| Formula | Symmetry | Case | Functional | Remark | Result |
|---|---|---|---|---|---|
| Nb12MgAl3 | Pmmm | - | ML-r2SCAN | - | interband ε2 (0.75 eV) 65 |
| C$_{12}$Ni$_{10}$O$_2$ | P$\bar{1}$ | - | ML-r²SCAN+rVV10 | probably metallic, and in good metals electrons carry most of the heat | minimum lattice thermal conductivity 1.70 W/(m K) |
| Pd$_3$TiO$_8$ | R$\bar{3}$m | at 300 K | ML-r2SCAN | - | median speed (heat carriers) 3.67 km/s |
| MgTeO4 | C2/c | - | ML-r2SCAN | - | formation energy with spin-orbit coupling -1.64 eV/atom |
| CdGa$_2$BaO$_5$ | Pnma | - | ML-r2SCAN | - | hole polaron mass 10.0 m_e |
| C$_7$H$_{14}$ClNO$_6$ | P$\bar{1}$ | - | ML-r²SCAN+rVV10 shifted to the HSE06 gap | - | onset of direct absorption at 10 per μm 6.23 eV |
| AlIr$_2$Sr$_2$ | C2/c | - | ML-r2SCAN | - | elastic constant (C44) 32.8 GPa |
| La2NiCu3Ga4 | P-4m2 | - | ML-r2SCAN | - | transverse sound speed 2.00 km/s |
| MgZnSe2 | P3m1 | Al on Zn's site | ML-HSE06 | further charges may be stable | transition level below conduction band (+1/0) 0.03 eV |
| Sc$_4$Y$_5$Te$_3$P$_6$Se | P3m1 | - | ML-r²SCAN+rVV10 | - | sunlight absorbed by an opaque piece 64.3 % |
| Ag$_3$ZnCa$_4$ | Pmm2 | - | ML-r2SCAN | - | sunlight absorbed by an opaque piece 26.7 % |
| Al$_2$ScB$_4$ | R$\bar{3}$m | - | ML-r2SCAN | - | vibrational free energy (50 K) 87.8 meV/atom |